Estimated by a model fitted to DFT

Compound; Functional; Remark; Work of separation [J/m²]
P-62m CaAgP(10-10) on Pmn21 Cu2ZnSiS4(010); ML-r2SCAN+rVV10; -; 0.92
MgGeAs2(001) grown on FeAs2(101); ML-r2SCAN+rVV10; -; 1.87
P-3m1 Ag2F(01-11) on Fm-3m NbN(100); ML-r2SCAN+rVV10; -; 2.1
Pm-3m LaPd3(110) on P63/mmc Ru2B3(10-10); ML-r2SCAN+rVV10; -; 3.64
VB2(10-11) grown on PbI2(0001) [4H polytype]; ML-r2SCAN+rVV10; this method failed a lab check: work of separation; 0.35
Ti2O(0001) grown on Ni3Si(100); ML-r2SCAN+rVV10; -; 6
P63/mmc Co(10-10) on P63mc MgTe(10-10); ML-r2SCAN+rVV10; this method failed a lab check: work of separation; 1.28
I4/mmm ZrH2(112) on Pnma BaBr2(100); ML-r2SCAN+rVV10; this method failed a lab check: work of separation; 0.74
Ca(111)/LaScO3(010) stack; ML-r2SCAN+rVV10; this method failed a lab check: a work of adhesion's change between two substrates; 1.82
Ce(111)/WSi2(001) stack; ML-r2SCAN+rVV10; this method has passed no lab check, and failed one on pairs that react; 3.35
TiSi2(010) (Cmcm) grown on BaMg2Bi2(0001); ML-r2SCAN+rVV10; this method failed a lab check: work of separation; 1.45
Ni3Se2(10-11) grown on Ti9Se2(010); ML-r2SCAN+rVV10; -; 1.87
PdAs2(100) grown on Hf3AlN(021); ML-r2SCAN+rVV10; -; 3.24
CuZn(110) on TaSi2(0001) (C40 structure); ML-r2SCAN+rVV10; this method has passed no lab check, and failed one on pairs that react; 3.13
Y5Si3(0001) grown on B(10-11); ML-r2SCAN+rVV10; this method failed a lab check: work of separation; 3.26
Ti5Si3(10-11) grown on YbIn(110); ML-r2SCAN+rVV10; -; 2.34
Ag(111) grown on HfB2(0001); ML-r2SCAN+rVV10; -; 3.52
Al(110) grown on TaO2(110); ML-r2SCAN+rVV10; -; 1.58
CoSi2(111) grown on AgAlS2(110); ML-r2SCAN+rVV10; this method failed a lab check: work of separation; 1.08
MoP(0001) grown on Tl(10-11); ML-r2SCAN+rVV10; -; 2.45
I4/mcm TlInSe2(100) on I-42d AgAlSe2(101); ML-r2SCAN+rVV10; -; 0.38
Y2C(0001) grown on YPt3(111); ML-r2SCAN+rVV10; -; 3.28
I-42m V3S(101) on Fd-3m HfW2(111); ML-r2SCAN+rVV10; -; 4.65
ZrMo2(111) grown on NiSi2(110); ML-r2SCAN+rVV10; -; 4.16